Formula, Symmetry, Case, Functional, Result
orthorhombic RuLuPt6Ag2B2 (001) surface, "Amm2, orthorhombic", -, ML-RPBE, adsorption energy of NH2 by RPBE 0.19 eV
Ge4Fe5, I4/mmm, (301) surface, ML-RPBE, adsorption energy of OOH by RPBE 3.12 eV